Machine-learning estimates, not calculations

surrogate r2SCAN+rVV10 predicts that tetragonal Ti4O5(100)/tetragonal Ba2ZrO4(001) (remark: this method failed a lab check: work of separation) has a work of separation (WoS) of 1.57 J/m^2.
surrogate r2SCAN+rVV10 gives P4/nmm BaHfN2(001) on Fm-3m BaSe(100) a work of separation (WoS) of 0.46 J/m^2.
surrogate r2SCAN+rVV10 predicts that hexagonal BaAgSb(10-10)/monoclinic ScTaO4(010) has a work of separation (WoS) of 0.61 J/m^2.
surrogate r2SCAN+rVV10 predicts that I4/mmm TiAl3(101) on I41/amd Sn(100) has a work of separation (WoS) of 2.06 J/m^2.